Properties predicted by machine learning:

crystalline WAlN$_{2}$ gate on amorphous SiO$_{2}$ by ML-r2SCAN meta-GGA (remark: a learned potential made the glass) -> work of separation W$_{sep}$ without relaxation 1.61 J m-2
PdSb on amorphous SiO2 by ML-r2SCAN meta-GGA (remark: a learned potential made the glass) -> work of separation W$_{sep}$ without relaxation 0.04 J m-2
PtY gate on amorphous Al$_{2}$O$_{3}$ by ML-r2SCAN meta-GGA (remark: a learned potential made the glass) -> work of separation W$_{sep}$ without relaxation 2.43 J m-2
crystalline CuIr gate on amorphous HfO$_{2}$, with 4.5 interfacial O atoms per nm² by ML-r2SCAN meta-GGA (remark: a learned potential made the glass) -> work of separation W$_{sep}$ without relaxation 1.99 J m-2
Cu3Ca on amorphous HfO2 with 4.5 O/nm² between them by ML-r2SCAN meta-GGA (remark: a learned potential made the glass) -> work of separation W$_{sep}$ without relaxation 3.06 J m-2
largely disordered HfNi on amorphous Al2O3 with 7 O/nm² between them by ML-r2SCAN meta-GGA (remark: a learned potential made the glass) -> work of separation W$_{sep}$ without relaxation 3.50 J m-2
La3Hf on amorphous ZrO2 by ML-r2SCAN meta-GGA (remark: a learned potential made the glass) -> work of separation W$_{sep}$ without relaxation 3.84 J m-2
largely disordered MgZn gate on amorphous SiO$_{2}$ by ML-r2SCAN meta-GGA (remark: a learned potential made the glass) -> work of separation W$_{sep}$ without relaxation 1.40 J m-2
NbSn gate on amorphous SiO$_{2}$ by ML-r2SCAN meta-GGA (remark: a learned potential made the glass) -> work of separation W$_{sep}$ without relaxation 0.12 J m-2
crystalline AlC on amorphous ZrO2 by ML-r2SCAN meta-GGA (remark: a learned potential made the glass) -> work of separation W$_{sep}$ without relaxation 3.33 J m-2
W$_{3}$Ga gate on amorphous HfSiO$_{4}$ by ML-r2SCAN meta-GGA (remark: a learned potential made the glass) -> work of separation W$_{sep}$ without relaxation 0.82 J m-2
Al$_{3}$Pb gate on amorphous ZrO$_{2}$ by ML-r2SCAN meta-GGA (remark: a learned potential made the glass) -> work of separation W$_{sep}$ without relaxation 1.54 J m-2
crystalline MoNb gate on amorphous HfSiO$_{4}$, with 7 interfacial O atoms per nm² by ML-r2SCAN meta-GGA (remark: a learned potential made the glass) -> work of separation W$_{sep}$ without relaxation 1.48 J m-2
largely disordered La gate on amorphous HfSiO$_{4}$, with 7 interfacial O atoms per nm² by ML-r2SCAN meta-GGA (remark: a learned potential made the glass) -> work of separation W$_{sep}$ without relaxation 2.92 J m-2
crystalline TiZrN$_{2}$ gate on amorphous Al$_{2}$O$_{3}$, with 4.5 interfacial O atoms per nm² by ML-r2SCAN meta-GGA (remark: a learned potential made the glass) -> work of separation W$_{sep}$ without relaxation 4.23 J m-2
crystalline PtC gate on amorphous HfO$_{2}$ by ML-r2SCAN meta-GGA (remark: a learned potential made the glass) -> work of separation W$_{sep}$ without relaxation 1.87 J m-2
crystalline TaWN2 on amorphous Al2O3 by ML-r2SCAN meta-GGA (remark: a learned potential made the glass) -> work of separation W$_{sep}$ without relaxation 1.18 J m-2
Tc3Si on amorphous HfO2 by ML-r2SCAN meta-GGA (remark: a learned potential made the glass) -> work of separation W$_{sep}$ without relaxation 2.06 J m-2
Ni$_{3}$W gate on amorphous HfO$_{2}$ by ML-r2SCAN meta-GGA (remark: a learned potential made the glass) -> work of separation W$_{sep}$ without relaxation 2.01 J m-2
Mg3Fe on amorphous Al2O3 by ML-r2SCAN meta-GGA (remark: a learned potential made the glass) -> work of separation W$_{sep}$ without relaxation 1.51 J m-2
crystalline PtW gate on amorphous HfO$_{2}$ by ML-r2SCAN meta-GGA (remark: a learned potential made the glass) -> work of separation W$_{sep}$ without relaxation 2.89 J m-2
Zr$_{3}$Sn gate on amorphous Al$_{2}$O$_{3}$ by ML-r2SCAN meta-GGA (remark: a learned potential made the glass) -> work of separation W$_{sep}$ without relaxation 1.87 J m-2
HfAu on amorphous Al2O3 by ML-r2SCAN meta-GGA (remark: a learned potential made the glass) -> work of separation W$_{sep}$ without relaxation 2.36 J m-2
crystalline Hf$_{3}$ZrN$_{4}$ gate on amorphous HfO$_{2}$, with 2 interfacial O atoms per nm² by ML-r2SCAN meta-GGA (remark: a learned potential made the glass) -> work of separation W$_{sep}$ without relaxation 4.29 J m-2